Neural-network predictions (not calculations)

a-Al₂O₃/crystalline ZrWN₂ interface / ML-DFT (r2SCAN) (remark: a learned potential made the glass; this method failed a lab check) / effective workfunction Φ_eff: 4.50 eV
crystalline Ta3WN4 on amorphous HfSiO4 / ML-DFT (r2SCAN) (remark: a learned potential made the glass; this method failed a lab check) / effective workfunction Φ_eff: 5.09 eV
a-HfO₂/crystalline ZnIr interface / ML-DFT (r2SCAN) (remark: a learned potential made the glass; this method failed a lab check) / effective workfunction Φ_eff: 4.62 eV
a-HfO₂/PtSb interface / ML-DFT (r2SCAN) (remark: a learned potential made the glass; this method failed a lab check) / effective workfunction Φ_eff: 4.76 eV
largely disordered Zn3Ag on amorphous ZrO2 with 7 O/nm² between them / ML-DFT (r2SCAN) (remark: a learned potential made the glass; this method failed a lab check) / effective workfunction Φ_eff: 4.63 eV
Tc3Pt on amorphous HfO2 / ML-DFT (r2SCAN) (remark: a learned potential made the glass; this method failed a lab check) / effective workfunction Φ_eff: 4.30 eV
a-HfSiO₄/crystalline Nb₃ScC₄ interface / ML-DFT (r2SCAN) (remark: a learned potential made the glass; this method failed a lab check) / effective workfunction Φ_eff: 4.32 eV
a-HfO₂/crystalline MoW interface / ML-DFT (r2SCAN) (remark: a learned potential made the glass; this method failed a lab check) / effective workfunction Φ_eff: 3.95 eV
a-SiO₂/Bi₃Ba interface / ML-DFT (r2SCAN) (remark: a learned potential made the glass; this method failed a lab check) / effective workfunction Φ_eff: 3.18 eV
a-SiO₂/Fe₃Mg interface / ML-DFT (r2SCAN) (remark: a learned potential made the glass; this method failed a lab check) / effective workfunction Φ_eff: 3.45 eV
a-SiO₂/IrRh interface / ML-DFT (r2SCAN) (remark: a learned potential made the glass; this method failed a lab check) / effective workfunction Φ_eff: 4.72 eV
crystalline PtW on amorphous SiO2 / ML-DFT (r2SCAN) (remark: a learned potential made the glass; this method failed a lab check) / effective workfunction Φ_eff: 4.76 eV